Learned estimates of DFT results

Within ML-r²SCAN+rVV10 with HSE06 band edges, an O antisite on the Mo site in LiGeMoSO$_{2}$ (space group P6$_{3}$/mmc) (optimal growth conditions for forming the defect) (remark: further charges may be stable) is found to have a formation energy with Fermi level at valence band top (charge -1) of 5.0 eV.

Within ML-r²SCAN+U, InY$_{2}$FeO$_{6}$ (space group P1) is found to have an estimated gap slope with log volume of 0.5 eV.

Within ML-r2SCAN, SnNiMg$_{2}$ (space group F$\bar{4}$3m) is found to have a resistivity times mean free path of 15 ×10⁻¹⁶ Ω m².

Within ML-r2SCAN, Mg4Mn3Co2W9N18 (space group P-1) is found to have a lead of parallel spins over the best other order of -97 meV per magnetic atom.

Within ML-r2SCAN, Cu$_{2}$CoAl$_{7}$GeC (space group Pbcm) is found to have a magnon bandwidth of 180 meV.

CaLaAsS (space group R3m) was studied in ML-r²SCAN+rVV10 shifted to the HSE06 gap, where its onset of direct absorption at 10 per μm equals 1.9 eV.

Within ML-r2SCAN, Cr$_{3}$AgCa$_{2}$S$_{8}$ (space group R$\bar{3}$m) is found to have a highest plasma frequency of 1.3 eV.

Within ML-r2SCAN, V$_{8}$Si (space group I4/mmm) is found to have a log moment slope with log volume of 10.9.

Within ML-r2SCAN, C$_{2}$H$_{6}$N$_{4}$O (space group P2$_{1}$/c) is found to have an electron polaron mass of 6 m_e.

Ba$_{2}$Si$_{3}$S$_{8}$ (space group C2/m) was studied in ML-r²SCAN+rVV10, where its gap slope with pressure equals -26 meV/GPa.

IrNiZnLa$_{6}$ (space group P2$_{1}$/c) was studied in ML-r2SCAN, where its lowest plasmon equals 11 eV.

ZnRu$_{5}$Mg$_{2}$ (space group P4/mmm) was studied in ML-r2SCAN, where its transverse sound speed equals 3.0 km/s.

Within ML-r2SCAN, Ga$_{6}$Zn$_{2}$Sr$_{11}$Sb$_{6}$S$_{10}$ (space group Cc) is found to have a Young's modulus of 72 GPa.

Within ML-r2SCAN, C$_{9}$H$_{10}$NO$_{12}$Pr (space group P$\bar{1}$) is found to have a hole Frohlich coupling of 10.

Within ML-r2SCAN, SnRuTi (space group P$\bar{6}$2m) is found to have a states at Fermi level of 0.22 per eV per atom.

Within ML-r²SCAN+rVV10 and r²SCAN, AlLa$_{3}$Se$_{6}$ (space group R3m) is found to have a largest harvesting figure of 1.1 GPa.

YLi$_{2}$SbS$_{4}$ (space group Imma) was studied in ML-r2SCAN, where its estimated gap slope with log volume equals 3.4 eV.

Sr2Ag2OSF2 (space group R-3c) was studied in ML-r²SCAN shifted to the HSE06 gap, where its efficiency of an ideal solar cell 0.5 μm thick by direct absorption equals 11 %.

AuCu$_{3}$Co$_{2}$Se$_{7}$ (space group Amm2) was studied in ML-r2SCAN, where its permittivity at 633 nm (ε1) equals 2.

Si$_{10}$H$_{10}$Br$_{4}$BeN$_{2}$ (space group C2/c) was studied in ML-r²SCAN+rVV10, where its mean phonon frequency equals 688 cm-1.

BaCdAgAs2 (space group Pm) was studied in ML-r2SCAN, where its colour CIELAB (L*) equals 64.

Tc$_{2}$TaLiSrO$_{10}$ (space group R$\bar{3}$) was studied in ML-r2SCAN, where its birefringence equals 0.13.

Y$_{2}$S$_{3}$O$_{9}$ (space group P$\bar{1}$) was studied in ML-r2SCAN, where its distance to the next valence band equals 0.06 eV.

Within ML-r2SCAN, AgBiWO4(SeO4) (space group I-4) is found to have an estimated least direct gap with spin-orbit coupling of 2.3 eV.

SnBe$_{3}$F$_{10}$ (space group Cmcm) was studied in ML-r2SCAN, where its total infrared intensity equals 5138 km/mol.

orthorhombic Al3InGaSb5 (space group Imm2) (absolute temperature 300 K) was studied in ML-r²SCAN+rVV10, where its median speed (heat carriers) equals 2.1 km/s.

K in an interstitial position in AlGa$_{7}$O$_{12}$ (space group P$\bar{1}$) was studied in ML-r²SCAN, against HSE06's band edges, where its defect's deepest level, from the nearer band edge equals 0.6 eV.

Within ML-r2SCAN, RuLiF$_{6}$ (space group P$\bar{3}$1c) is found to have a hole mass (along c) of 18 m_e.

Within ML-r²SCAN+rVV10 shifted to the HSE06 gap, Fe$_{2}$Pa$_{2}$Ca$_{3}$Ba$_{3}$S$_{12}$ (space group R$\bar{3}$c) is found to have a refractive index at 589 nm of 2.4.

Within ML-r²SCAN+SOC, Bi$_{3}$Pa$_{3}$K$_{9}$O$_{16}$F (space group C2/c) is found to have a valence spin splitting coefficient α of 0.000 eV Å.

Sn$_{3}$Zr$_{5}$La$_{7}$As$_{2}$ (space group Pmma) was studied in ML-r2SCAN, where its universal anisotropy index equals 0.4.

Within ML-r2SCAN, PtPdBiBr$_{6}$ (space group P$\bar{3}$1c) is found to have a reflectance (550 nm) of 24 %.